1. monoclinic ThCaK$_2$Se$_4$ [P2/m], antisite thorium on the calcium sublattice: ML-DD-RSH-CAM (remark: further charges may be stable) charge-state transition level (0/+) referenced to the VBM 3.3 eV
2. MgBe2S3 [Cc], Ni on Mg's site: ML-r2SCAN with HSE06 band edges (remark: further charges may be stable) charge-state transition level (0/+) referenced to the VBM 0.6 eV
3. orthorhombic MgCa$_2$As$_2$ [Cmc2$_1$], substitutional lanthanum on the calcium site: ML-r2SCAN+rVV10 with HSE06 band edges (remark: further charges may be stable) charge-state transition level (0/+) referenced to the VBM 1.9 eV
4. tetragonal GaThGeSe$_5$ [I4$_1$/amd], sodium at an interstitial site: ML-hybrid DFT (HSE06) (remark: further charges may be stable) charge-state transition level (0/+) referenced to the VBM 1.2 eV